Surrogate-model predictions

When the interface between Pb (001) and YTaO<sub>4</sub> (010) is calculated with estimated r²SCAN+rVV10 (remark: this method failed a lab check: a work of adhesion's change between two substrates), the interfacial work of separation is 0.4 J m-2. When the interface between Ca (001) and MgWO<sub>4</sub> (010) is calculated with estimated r²SCAN+rVV10 (remark: this method failed a lab check: a work of adhesion's change between two substrates), the interfacial work of separation is 1.4 J m-2. When cubic CsPbF<sub>3</sub> (110) covered by cubic YNi<sub>2</sub> (100) is calculated with estimated r²SCAN+rVV10 (remark: this method failed a lab check: work of separation), the interfacial work of separation is 1.1 J m-2. We ran estimated r²SCAN+rVV10 on tetragonal Hf<sub>5</sub>Te<sub>4</sub> (110) covered by rhombohedral B<sub>13</sub>C<sub>2</sub> (01-12) and found that its interfacial work of separation is 2.1 J m-2.